Estimates, from a fitted model

For each compound: ML-estimated bulk modulus [GPa]; ML-estimated formation enthalpy [eV/atom]; ML-estimated room-temperature thermal conductivity [W/(cm K)]
Zr0.81Se1.88S0.12: 40 -1.42 0.0291
O6Sm3Yb: 140 -3.81 0.0348
Tl1.91Cd0.09Mn2O7: 200 -1.45 0.0323
Lu2O7Rh2: 210 -2.34 0.0335
SrZrF6: 41 -4.09 0.0217
Zn0.99Fe0.01CO3: 130 -1.69 0.0356
Cu2Ir: 210 0.05 0.71
AsCuF9Na2: 33 -2.44 0.0171
CHo2P6Si4 (P21/c): 74 -0.64 0.0363
Li5Ni3N2.96O0.04: 73 -0.43 0.339
Sr3.5Ho0.5Bi3: 35 -1.02 0.0075
CrKO6Si2 (C2/c): 110 -2.84 0.0438
Ni2Pt3Sm4 (P2/m): 100 -0.87 0.089
CP2Se: 14 0.32 0.067
Co4P12Sc: 150 -0.56 0.094
InO3Yb: 170 -2.86 0.087